| compound | symmetry | system | theory | remark | result |
|---|---|---|---|---|---|
| InAl₃P₄ | P4̄3m | platinum on the aluminum site | an ML model of the study of a defect (r²SCAN, against HSE06's band edges) | further charges may be stable | defect's formation energy in mid-gap, under the growth that favours it 2.76 eV |
| BeAs2 | C2/c | Sn on As's site, in the growth that favours it most | ML-r²SCAN with HSE06 band edges | further charges may be stable | formation energy with Fermi level in mid gap 1.20 eV |